Compound	Symmetry	Functional	Energy of formation [eV per atom]
Sr4ThAlSbO10	P1	ML-DFT (r2SCAN)	-3.07
orthorhombic Mo4Pd3RuTi8	Cmce	ML-DFT (r2SCAN)	-0.44